hexagonal Y₆InI₂ (P6̄2m, #189) was studied in ML-r²SCAN+rVV10, where its 13 component of the elastic stiffness tensor in Voigt notation equals 36 GPa. Within ML-r²SCAN+rVV10 and r²SCAN, monoclinic Ge(IO₃)₂ (P2₁, #4) is found to have a 13 component of the elastic stiffness tensor in Voigt notation of 24 GPa. monoclinic Tb₂Fe₂Si₂Ge (C2/m, #12) was studied in ML-r2SCAN, where its 13 component of the elastic stiffness tensor in Voigt notation equals 44 GPa. Within ML-r2SCAN, ZrTi2Co2 (Cmc21) is found to have a 13 component of the elastic stiffness tensor in Voigt notation of 109 GPa. Within ML-r2SCAN, LiRaYO3 (Cmcm) is found to have a 13 component of the elastic stiffness tensor in Voigt notation of 50 GPa. Within ML-r²SCAN+rVV10, rhombohedral LuZr₆Cl₁₈ (R3̄, #148) is found to have a 13 component of the elastic stiffness tensor in Voigt notation of 12 GPa. Within ML-r²SCAN+U, BaMn(SbTe4)2 (C2/m) is found to have a 13 component of the elastic stiffness tensor in Voigt notation of 19 GPa. Within ML-r2SCAN, orthorhombic Cu₂GeSe₂O (Cmc2₁, #36) is found to have a 13 component of the elastic stiffness tensor in Voigt notation of 40 GPa. Within ML-r²SCAN+rVV10, FrUZn3AgS6 (Pc) is found to have a 13 component of the elastic stiffness tensor in Voigt notation of 31 GPa. LiGdP2O7 (P21) was studied in ML-r2SCAN, where its 13 component of the elastic stiffness tensor in Voigt notation equals 48 GPa. tetragonal SmCo₂Zn (P4/mmm, #123) was studied in ML-r2SCAN, where its 13 component of the elastic stiffness tensor in Voigt notation equals 62 GPa. Within ML-r²SCAN+rVV10, triclinic C₁₂H₁₆CaN₆O₂S₂ (P1̄, #2) is found to have a 13 component of the elastic stiffness tensor in Voigt notation of 13 GPa.